* Y5Ge3/6H-SiC(0001) metal-semiconductor junction: ML-r2SCAN meta-GGA interfacial energy σ 1.57 J/m^2
* SrPd6Si4 [P-6m2, no. 187]: ML-DFT-LDA modulus of rigidity 57 GPa
* amorphous GaO1.265N0.156: an ML model of a learned potential ρ_mass 4.32 g/cm^3
* Sr2Ca3SF8 [P4/mcc, no. 124]: ML-GGA-PBEsol modulus of rigidity 35.7 GPa
* Sc3MgGa2 [P312, no. 149]: ML-r2SCAN meta-GGA estimated VBM–CBM gap 0.00 eV
* I4_1md NbAs(001)/Pnnm RuSb2(101) stack: ML-r2SCAN+rVV10 with HSE06 band edges (remark: this method failed a lab check) n-type Schottky barrier height 0.29 eV
* Fe2CoGa4 [Pmma, no. 51]: ML-r2SCAN meta-GGA estimated VBM–CBM gap 0.00 eV
* amorphous Ta56Co26Hf18 oxide: ML-r2SCAN+rVV10 (remark: a learned potential made the glass) Young's modulus E 102 GPa
* KPtSbO6 [P-31c, no. 163]: ML-r2SCAN meta-GGA estimated VBM–CBM gap 0.04 eV
* CoSn2SbO8 [Cmmm, no. 65]: ML-r2SCAN+U (remark: without LO-TO splitting) highest-frequency Γ mode without LO–TO splitting 781 cm⁻¹
* Zn4O3Se [P32]: ML-r2SCAN meta-GGA εs 10.4
* Cu4Nb2O9 [P-3c1, no. 165]: ML-r2SCAN+U direction-averaged coefficient of linear thermal expansion (CLTE) at 300 K 9.6 ppm/°C
* LiBiW5I2O16 [C2/m, no. 12]: ML-HSE06 hybrid DFT εs 30.0
* TiTa3Tc2 [Cmmm]: ML-GGA-PBEsol modulus of rigidity 102 GPa
* amorphous As10Sb13Se77: ML-r2SCAN meta-GGA (remark: a learned potential made the glass) static dielectric constant 14.3
* BaCe2Te4 [P31m, no. 157]: ML-HSE06 hybrid DFT estimated VBM–CBM gap 2.16 eV
* a-Zr0.7Sr0.3O1.7/SiGe: ML-r2SCAN with hybrid band edges (remark: a learned potential made the glass; this method failed a lab check) conduction-edge offset (Zr0.7Sr0.3O1.7 relative to SiGe) 1.87 eV
* NdPaSi2 (001) surface [P2/m, no. 10]: ML-r2SCAN meta-GGA surface energy γ 1.22 J/m^2
* NbS3 [P2_1/c, no. 14], Cl_S defect: ML-HSE06 hybrid DFT (remark: further charges may be stable) ε(0/+) − Ev 0.27 eV
* amorphous Sb19Ge11Se33Te37: ML-r2SCAN with HSE06's shift (remark: a learned potential made the glass; this method failed a lab check) estimated Tauc gap 0.96 eV
* MgRh2Al [Fm-3m], (110) surface: ML-r2SCAN meta-GGA workfunction 4.42 eV
* amorphous In3Te18Se79: ML-r2SCAN+rVV10 (remark: a learned potential made the glass) Young's modulus E 14.3 GPa
* SrSe2 [C2/c], Br on Se's site: ML-r2SCAN+rVV10 with HSE06 band edges (remark: further charges may be stable) ε(0/+) − Ev 0.68 eV
* Bi2Se3 [R-3m, no. 166], Se vacancy migration, ion charge: -2, path: the easiest: ML-r2SCAN+rVV10 on a learned potential's paths E_mig 1.13 eV